Surrogate-model predictions

zinc-blende InP, nearest-neighbor pair of a vacant In site and N replacing a P atom
functional: surrogate HSE06
remark: shallow levels aren't counted
ε(-1/-2) − E_V: 0.65 eV

InGaZnO4 (P2/m), As on the Zn sublattice paired with one Sn atom in place of a host In atom at nearest-neighbour distance, an ordered alloy
functional: surrogate HSE06
remark: shallow levels aren't counted
position of the +4/+3 level above the VBM: 1.43 eV

tetragonal rutile SnO2, nearest-neighbor pair of substitutional N on the O sublattice and a N_O substitution
functional: estimated HSE06
charge-neutral pair binding energy: 0.32 eV

SiGe, ordered as zinc blende (the real alloy is random), N replacing a Ge atom paired with an extra, interstitial O atom
functional: estimated HSE06
remark: shallow levels aren't counted
position of the +1/0 level above the VBM: 0.33 eV

α-quartz SiO2, F interstitial paired with interstitial Li
functional: estimated HSE06
complex binding energy, F_i(-1) + Li_i(+1) → F_i–Li_i(0): 1.49 eV

TiO2 (I41/amd), Mn interstitial carrying total charge +1, anatase
functional: surrogate r2SCAN
migration enthalpy: 1.03 eV

β-Si3N4, nearest-neighbour configuration of Y at a site normally held by Si and a single Ag atom replacing Si
functional: ML-HSE06
energy lowering upon pairing, Ag_Si(-3) + Y_Si(-1) → Ag_Si–Y_Si(-4): -1.26 eV

diamond cubic Si, nearest-neighbor pair of a Cl atom occupying a Si site and Al at a Si site
functional: ML-HSE06
fixed-charge binding energy for Al_Si(-1) + Cl_Si(+1) → Al_Si–Cl_Si(0): 1.55 eV

bulk 2H-MoS2, interstitial Sb atoms in the -1 charge state
functional: surrogate HSE06
migration enthalpy: 1.01 eV

4H-SiC, complex of substitutional Te on the C sublattice and a vacancy on the Si site
functional: estimated HSE06
stabilization energy of the pair in Te_C(+2) + v_Si(-1) → Te_C–v_Si(+1): 4.67 eV

θ-Al2O3, substitutional Ga on the Al site directly beside Ti substituting for Al
functional: ML-predicted HSE06
reaction energy gain for Ga_Al(0) + Ti_Al(+1) → Ga_Al–Ti_Al(+1): 0 eV

InGaAs2, Co interstitial with charge +2, ordered zinc-blende
functional: ML-predicted HSE06
migration energy: 0.49 eV

bixbyite In2O3, boron atom occupying an indium site paired with copper in place of one indium atom
functional: estimated HSE06
binding energy of the pair in charge state 0: 0.42 eV

bulk hexagonal BN, +1 state of interstitial Cr
functional: ML-HSE06
energy barrier for diffusion (excluding formation): 0.28 eV

HfZrO4 (Pc), nearest-neighbor pair of manganese on the hafnium site and a magnesium atom occupying a hafnium site, an ordered alloy
functional: estimated HSE06
remark: shallow levels aren't counted
transition level above valence band (-2/-3): 2.26 eV

zinc-blende GaAs (F-43m), 1NN complex of interstitial F with the V_Ga defect
functional: estimated HSE06
binding energy (positive if they attract) (Fermi level at mid-gap): 0.64 eV

monoclinic HfO2, Cu_i-O_i complex
functional: ML-estimated HSE06
remark: shallow levels aren't counted
-1/-3 level relative to the VBM: 5.25 eV

BeO, Ta on the Be site paired with a Be vacancy in the -2 charge state, wurtzite
functional: ML-predicted r2SCAN
migration barrier: 2.5 eV

ZnS, Be(i) with charge +2, zinc-blende
functional: ML-estimated HSE06
energy barrier for diffusion (excluding formation): 0.87 eV

ZnSe (F-43m), Cu_Zn-V_Zn pair, q = -3, zinc-blende
functional: ML-r2SCAN
migration barrier: 1.35 eV

germanium, Na at an interstitial site and an interstitial Cl atom side by side
functional: ML-HSE06
fixed-charge binding energy for Cl_i(0) + Na_i(+1) → Cl_i–Na_i(+1): 0.28 eV

beta-Ga2O3 (C2/m), complex of a Hf_Ga substitution and an iron atom at an interstitial site
functional: ML-predicted HSE06
binding energy of the +2 complex: -0.47 eV

quartz-type GeO2, Cl_O-Nb_Ge pair
functional: estimated HSE06
binding energy (positive if they attract) (between neutral defects): 0.6 eV

YF3 (Pnma), +5 state of Ta_int, orthorhombic
functional: surrogate r2SCAN
activation energy for migration: 2.51 eV

zircon-type ZrSiO4, phosphorus on the silicon site beside barium replacing a silicon atom
functional: ML-estimated HSE06
remark: shallow levels aren't counted
0/-1 level, VBM-referenced: 2.35 eV

wurtzite GaN, Ca_Ga-Y_Ga pair
functional: ML-HSE06
remark: shallow levels aren't counted
location of ε(0/-1) above the valence band edge: 0.55 eV

ZrO2 (P21/c), As hopping via vacancies, monoclinic, on O's site, paired with a vacancy of O, charge -1
functional: surrogate r2SCAN
energy barrier for diffusion (excluding formation): 2.9 eV

wurtzite AlN, one Cr atom in an interstitial position directly beside S on the N sublattice
functional: ML-estimated HSE06
binding energy (positive if they attract) (between neutral defects): 0.88 eV

ZnTe (F-43m), interstitial Co in charge state 0, zinc-blende
functional: ML-estimated r2SCAN
migration barrier: 0.29 eV

Y3Al5O12 (Ia-3d), interstitial N diffusion, garnet, charge -3
functional: surrogate r2SCAN
diffusion barrier: 1.71 eV

wurtzite ZnO, Fe interstitial in the first coordination shell of interstitial K
functional: estimated HSE06
remark: shallow levels aren't counted
energy of the +2/+1 transition above the valence band top: 2.02 eV